Estimates from a network trained on simulations for real and hypothetical materials (not simulated directly).

Formula & Theory & Remark & Formation energy [eV atom⁻¹] \\
\hline
amorphous Ge7Si11Se82 & ML-r2SCAN+D3 & a learned potential made the glass & -0.13 \\
amorphous 28.6Al2O3-57.1SiO2-14.3Sc2O3 (mol%) & ML-r2SCAN & a learned potential made the glass & -3.14 \\
amorphous As29Sb4Se67 & ML-r2SCAN+D3 & a learned potential made the glass & -0.02 \\
amorphous As oxynitride with 32% N & ML-r2SCAN & a learned potential made the glass & -1.26 \\